ML-r²SCAN predicts that the (001) facet of Cs2KCo3C12O12 [I-4] has an isotropic surface stress f (tensile positive) of -0.1 N/m.
ML-r²SCAN predicts that La4Sn3O12 [P1] has a zero-point vibrational energy (ZPVE) of 57 meV/atom.